Predictions of a model fitted to DFT for real and hypothetical materials (not calculations)

ML-r2SCAN+rVV10 with HSE06 band edges run on P213 FeSi(100) on Pm-3m KTaO3(100) finished: valence offset (film less substrate) = 2.87 eV
ML-HSE06 + spin-orbit coupling run on In0.4375Ga0.5625As0.625P0.375/In0.25Al0.75As0.4375Sb0.5625 on AlAs0.25P0.75(001) (remark: this method failed a lab check) finished: electron barrier from the first layer into the second = -0.10 eV
ML-r2SCAN with HSE06 band edges run on Ba2SrCaBe8N8 in Cmmm, native nitrogen interstitial, at the defect's most favorable μ limit (remark: further charges may be stable) finished: formation energy with Fermi level in mid gap = 2.83 eV
ML-r2SCAN+rVV10 with HSE06 band edges run on Sr3AlP3 in Cmce, S on P's site, in the growth that favours it most (remark: further charges may be stable) finished: formation energy with Fermi level in mid gap = 0.28 eV